Estimated by a model fitted to DFT

formula & symmetry & case & method & remark & result \\
\hline
HfO2 & Pca21 & Si on Hf's site next to interstitial Ni & surrogate HSE06 & shallow levels aren't counted & ε(+3/+2) − E_V 1.38 eV \\
α-Al2O3 & - & 1NN complex of P occupying one Al site with C substituting for Al & ML-estimated HSE06 & shallow levels aren't counted & energy of the +3/+1 transition above the valence band top 3.77 eV \\
α-quartz SiO2 & P3221 & complex of a potassium interstitial and an extra, interstitial potassium atom & ML-estimated HSE06 & - & binding energy with pair and constituents neutral 3.9 eV \\
zinc-blende GaAs & F-43m & extra, interstitial Li atom beside interstitial Fe & surrogate HSE06 & shallow levels aren't counted & energy of the +2/+1 transition below the conduction band bottom 0.93 eV \\
anatase (TiO2) & - & complex of Al replacing a Ti atom and a Sc atom occupying a Ti site & estimated HSE06 & - & binding energy (Fermi level at mid-gap) -0.09 eV \\
4H-SiC & - & Pt substitutional on C next to a vanadium substitutional on Si & estimated DFT-HSE06 & - & binding energy (positive if they attract) (between neutral defects) 1.59 eV \\
HfZrO4 & Pc & Al on Zr's site next to Sc on Zr's site, an ordered alloy & ML-HSE06 & - & equilibrium binding energy at mid-gap -0.08 eV \\
CdTe & F-43m & Br atom at an interstitial site carrying total charge +1, zinc-blende & ML-estimated r2SCAN & - & diffusion barrier 0.61 eV \\